The point defect N_Se in ordered ZnSe0.25S0.75 (P-43m, cubic) (Δμ at the growth limit of lowest defect ΔHf) was studied in ML-r²SCAN with HSE06 band edges (remark: further charges may be stable), where its formation energy with Fermi level in mid gap equals 1.48 eV.
Within ML-r²SCAN+rVV10 with HSE06 band edges, the point defect S_Li in Li2GeSeS2 (Cmc21, orthorhombic) (Δμ at the growth limit of lowest defect ΔHf) (remark: further charges may be stable) is found to have a formation energy with Fermi level in mid gap of 1.78 eV.
The point defect Ga_Ti in PbTiO3 (I4/m, tetragonal) was studied in an ML model of the study of a defect (r²SCAN, against HSE06's band edges) (remark: further charges may be stable), where its defect's formation energy in mid-gap, under the growth that favours it equals 0.25 eV.
Within ML-r²SCAN+rVV10 with HSE06 band edges, the point defect Te_i in PrTeCl (P4/nmm, tetragonal) (Δμ at the growth limit of lowest defect ΔHf) (remark: further charges may be stable) is found to have a formation energy with Fermi level in mid gap of 3.15 eV.
Within an ML model of the study of a defect (r²SCAN+rVV10, against HSE06's band edges), the point defect H_i in BaCu2SnSe4 (I222, orthorhombic) (remark: further charges may be stable) is found to have a defect's formation energy in mid-gap, under the growth that favours it of 1.37 eV.
Within ML-r²SCAN with HSE06 band edges, the point defect V_Lu in Lu2O2S (P-3m1, trigonal) (Δμ at the growth limit of lowest defect ΔHf) (remark: further charges may be stable) is found to have a formation energy with Fermi level in mid gap of 1.79 eV.
La vacancy in La3EuO6 (R-3) (in the growth that favours it most) was studied in ML-r²SCAN with HSE06 band edges (remark: further charges may be stable), where its formation energy with Fermi level in mid gap equals 2.23 eV.
Interstitial B in Sr4Bi2O (I4/mmm) was studied in an ML model of the study of a defect (r²SCAN+rVV10, against HSE06's band edges) (remark: further charges may be stable), where its defect's formation energy in mid-gap, under the growth that favours it equals 3.29 eV.
Within ML-r²SCAN+rVV10 with HSE06 band edges, the point defect As_S in SrSc2TiS6 (Cmcm, orthorhombic) (Δμ at the growth limit of lowest defect ΔHf) (remark: further charges may be stable) is found to have a formation energy with Fermi level in mid gap of 1.60 eV.
The point defect H_i in Rb3LuSc2Zn3Te9 (P2/m, monoclinic) was studied in an ML model of the study of a defect (r²SCAN, against HSE06's band edges) (remark: further charges may be stable), where its defect's formation energy in mid-gap, under the growth that favours it equals 1.66 eV.
Within ML-r²SCAN with HSE06 band edges, Y on Ba's site in BaZrO3 (R-3c) (in the growth that favours it most) (remark: further charges may be stable) is found to have a formation energy with Fermi level in mid gap of -0.45 eV.
Within ML-r²SCAN with HSE06 band edges, the point defect Br_O in La3YO6 (Ia-3, cubic) (Δμ at the growth limit of lowest defect ΔHf) (remark: further charges may be stable) is found to have a formation energy with Fermi level in mid gap of 0.23 eV.
The point defect H_i in Mg2CdSeTe2 (Cmc21, orthorhombic) was studied in an ML model of the study of a defect (r²SCAN+rVV10, against HSE06's band edges) (remark: further charges may be stable), where its defect's formation energy in mid-gap, under the growth that favours it equals 1.90 eV.
Within ML-r²SCAN with HSE06 band edges, the point defect V_Cd in CdSe (F-43m, cubic) (Δμ at the growth limit of lowest defect ΔHf) (remark: further charges may be stable) is found to have a formation energy with Fermi level in mid gap of 1.73 eV.
V on Mg's site in SrMgGe (Pnma) (in the growth that favours it most) was studied in ML-r²SCAN with HSE06 band edges (remark: further charges may be stable), where its formation energy with Fermi level in mid gap equals 0.96 eV.
The point defect Se_i in BaSe (Fm-3m, cubic) (Δμ at the growth limit of lowest defect ΔHf) was studied in ML-r²SCAN+rVV10 with HSE06 band edges (remark: further charges may be stable), where its formation energy with Fermi level in mid gap equals 1.40 eV.